Nominal ML-estimated high-frequency permittivity of SnAs2S6: 6.7
Nominal ML-estimated high-frequency permittivity of Ba9Hf3Ge2Se19: 6.0
Nominal ML-estimated high-frequency permittivity of Sn0.94In0.06Bi2Te4: 34.1